Neural-network predictions for possibly hypothetical materials.

Compound & Symmetry & Functional & Remark & Result \\
\hline
Mg(OH)F & P2$_1$2$_1$2$_1$ & ML-r2SCAN+rVV10 & - & bulk modulus 84 GPa \\
C12H21ClO3 & P-1 & ML-hybrid DFT (HSE06) & - & estimated band gap 5.67 eV \\
Sr₂LaGaS₅ & R3̄, rhombohedral & ML-r2SCAN+rVV10 & without LO-TO splitting & highest zone-center phonon 384 cm⁻¹ \\
Sr4Fe3C5 & C2/m & ML-DFT (r2SCAN) & - & bulk modulus 68 GPa \\